Estimated by a model fitted to DFT

compound; method; ideal work of separation [J m⁻²]
AuZn(110)/W5Si3(100) interface; ML-r²SCAN+rVV10; 2.55
Tc(0001)/TiC(100) interface; ML-r²SCAN+rVV10; 3.77
Mo5Si3(100)/CoGe(100) interface; ML-r²SCAN+rVV10; 3.69
Ir3Ge7(100)/NbO(100) interface; ML-r²SCAN+rVV10; 3.51